Learned estimates of DFT results for possibly hypothetical materials

CaLaMg₁₈Mn₆ (P1) was studied in ML-r2SCAN, where its ΔHf equals 0.04 eV per atom.